{"formula": "Zn (0001)/Ti-terminated Ti2SC (0001)", "xc": "ML-r2SCAN+rVV10", "remark": "this method failed a lab check", "ideal work of separation (W_sep) [J/m^2]": 3.41}
{"formula": "Au (001)/AlF3 (11−20)", "xc": "ML-r2SCAN+rVV10", "remark": "this method failed a lab check", "ideal work of separation (W_sep) [J/m^2]": 0.26}